Machine-learning estimates, not calculations

surrogate r2SCAN+rVV10 gives a Cu(110)/triclinic HfZrO4(001) [baddeleyite (001)] stack (remark: this method failed a lab check: work of separation) a work of separation per unit area of 1.32 J/m2.
surrogate r2SCAN+rVV10 predicts that C2/c ZrMo2O8(001) on P-4m2 AlGaAs2(100) [zincblende (110)] has a work of separation per unit area of 0.98 J/m2.